According to ML-r2SCAN+rVV10 with HSE06 band edges, a S-on-Se antisite in Cd₂ZnS₂Se [P-1] (growth conditions most conducive to defect formation) (remark: further charges may be stable) has a formation energy for EF in the middle of the band gap of -0.04 eV.